CdSe in P63mc, (11-20) surface
functional: ML-r²SCAN
ionization energy: 6.01 eV

BaMnThO5 in C2/c, (100) surface
functional: ML-r2SCAN+U
ionization energy: 4.78 eV

Be2ZnS3 in Cmc21, (110) surface
functional: ML-r2SCAN+rVV10
ionization energy: 6.76 eV

Sn2GeSe4 in P2_12_12_1, (100) facet
functional: ML-r2SCAN+rVV10
ionization energy: 5.27 eV

SrCaZnN2 in Cmc21, (130) surface
functional: ML-r2SCAN+rVV10
ionization energy: 2.86 eV

Tl2Np3NbO11 in C222_1, (010) facet
functional: ML-r²SCAN
ionization energy: 5.23 eV

Mg5ZnN4 in Pmmn, (011) surface
functional: ML-r2SCAN+rVV10
ionization energy: 3.63 eV

Sr3La4O9 in R-3, (01-12) facet
functional: ML-r2SCAN+rVV10
ionization energy: 3.95 eV

Pb2SnO4 in P4_2/mbc, (100) facet
functional: ML-r²SCAN
ionization energy: 5.14 eV

KW2(NO2)F14 in P-1, (1-10) surface
functional: ML-r2SCAN+rVV10
ionization energy: 9.62 eV

TiOBr2 in Imm2, (010) facet
functional: ML-r2SCAN+rVV10
ionization energy: 7.09 eV

Y6Si3N10 in R-3c, (10-10) facet
functional: ML-r2SCAN+rVV10
ionization energy: 3.93 eV

Y4As2S3 in P-3m1, (10-11) facet
functional: ML-r2SCAN+rVV10
ionization energy: 4.97 eV

AlSeF in Pca2_1, (010) facet
functional: ML-r²SCAN
ionization energy: 7.63 eV

InGaO3 in C2/c, (111) facet
functional: ML-r²SCAN
ionization energy: 6.79 eV

CaTa2FeAs2O7 in Pc, (110) facet
functional: ML-r²SCAN
ionization energy: 4.34 eV